Machine-learning estimates for real and hypothetical materials

Sr3WN4 [Pmn21], Nb on W's site by ML-r2SCAN with HSE06 band edges (remark: further charges may be stable) => ε(0/1-) − Ev 0.85 eV
C11H12N6O3 [Cc, no. 9], hydrogen self-interstitial by ML-r2SCAN+rVV10 with HSE06 band edges (remark: further charges may be stable) => ε(0/1-) − Ev 2.51 eV
SrSc2O4 (strontium scandate) [P2_1/c, no. 14], chlorine on the oxygen site by ML-r2SCAN with HSE06 band edges (remark: further charges may be stable) => ε(0/1-) − Ev 5.11 eV
OS2Y2 [P2_1/c, no. 14], iron on the yttrium site by ML-DD-RSH-CAM (remark: further charges may be stable) => ε(0/1-) − Ev 1.29 eV
Hf3O12SnSr4 [P-1, no. 2], chromium on the tin site by ML-r2SCAN with HSE06 band edges (remark: further charges may be stable) => ε(0/1-) − Ev 2.29 eV
La2O2Te (lanthanum oxytelluride) [I4/mmm, no. 139], magnesium on the lanthanum site by ML-HSE06 (remark: further charges may be stable) => ε(0/1-) − Ev 0.00 eV
Al2O3 (aluminum oxide) [R-3c, no. 167], carbon on the aluminum site by ML-r2SCAN (remark: further charges may be stable) => ε(0/1-) − Ev 5.26 eV
Mg2TiO4 (magnesium orthotitanate) [Imma, no. 74], lithium on the magnesium site by ML-r2SCAN with HSE06 band edges (remark: further charges may be stable) => ε(0/1-) − Ev 1.07 eV